Surrogate-model predictions for real and hypothetical materials

[ML-r²SCAN with HSE06's shift] amorphous B79Al11Si10 oxide (remark: a learned potential made the glass; this method failed a lab check): predicted Tauc bandgap Eg = 7.7 eV
[ML-r²SCAN with HSE06's shift] P₁₀Te₁₆S₇₄ glass (remark: a learned potential made the glass; this method failed a lab check): predicted Tauc bandgap Eg = 1.5 eV